Surrogate-model predictions

ML-predicted HSE06 run on 4H-SiC [P63mc], O at an interstitial site with one Pt atom in place of a host C atom as its nearest neighbour (remark: shallow levels aren't counted) finished: transition level below conduction band (-1/-2) = 0.44 eV
ML-HSE06 run on hexagonal GaN, nearest-neighbour pair of the N_i defect and Sn substituting for Ga (remark: shallow levels aren't counted) finished: energy of the +1/0 transition above the valence band top = 1.79 eV
ML-predicted HSE06 run on rock-salt MgO, extra, interstitial hydrogen atom next to a Ni_i interstitial (remark: shallow levels aren't counted) finished: transition level above valence band (+3/+2) = 1.81 eV
ML-estimated HSE06 run on polar orthorhombic HfO2 [Pca21], Br on O's site next to Nb on Hf's site (remark: shallow levels aren't counted) finished: energy of the -4/-5 transition below the conduction band bottom = 0.09 eV
ML-HSE06 run on germanium, Te at a site normally held by Ge and C occupying one Ge site on neighbouring sites (remark: shallow levels aren't counted) finished: ε(+1/0) − E_V = 0.5 eV
surrogate HSE06 run on β-Ga2O3, first-neighbour pair formed by one H atom in an interstitial position and Sr at a site normally held by Ga (remark: shallow levels aren't counted) finished: +1/0 thermodynamic level below the CBM = 3.57 eV
ML-estimated HSE06 run on α-Al2O3 [R-3c], nearest-neighbour pair of C substituting for Al and an interstitial Cu atom (remark: shallow levels aren't counted) finished: distance of the -2/-3 level below the conduction band = 1.06 eV
estimated HSE06 run on hafnon (HfSiO4), Si at an interstitial site with substitutional As on the Hf site as its nearest neighbour (remark: shallow levels aren't counted) finished: transition level above valence band (+1/-1) = 4.87 eV
ML-HSE06 run on 2H-MoS2 [P63/mmc], Y substituting for Mo and one Co atom in an interstitial position on neighbouring sites (remark: shallow levels aren't counted) finished: 0/-1 level below the conduction band minimum = 1.15 eV
ML-HSE06 run on rutile SnO2 [P42/mnm], Ag on Sn's site next to Ca on Sn's site finished: binding energy (attraction positive) for Ag_Sn(+1) + Ca_Sn(0) → Ag_Sn–Ca_Sn(+1) = 1.34 eV
estimated r2SCAN run on Y2O3 [Ia-3], interstitial P in the +3 charge state, bixbyite finished: migration barrier = 1.93 eV
ML-estimated HSE06 run on zinc-blende GaSb, Li replacing a Ga atom next to a Sc atom occupying a Ga site (remark: shallow levels aren't counted) finished: transition level for -1/-2 relative to the VBM = 0.12 eV
surrogate HSE06 run on wurtzite AlN [P63mc], first-neighbour pair formed by substitutional Y on the Al site and an interstitial O atom finished: complex binding energy for total charge -2 = 0.8 eV
estimated HSE06 run on InGaZnO4 [P2/m], first-neighbour pair formed by substitutional Ge on the In site and W on the In sublattice, an ordered alloy finished: binding energy (positive if they attract) (Fermi level at mid-gap) = -0.68 eV
ML-estimated HSE06 run on wurtzite BeO, first-neighbour pair formed by Cr at an interstitial site and an empty Be lattice site finished: binding energy of the complex formed via v_Be(-2) + Cr_i(+2) → v_Be–Cr_i(0) = 4.54 eV
ML-estimated r2SCAN run on bixbyite Sc2O3, Ta(i)^0 finished: kinetic barrier to long-range diffusion = 1.9 eV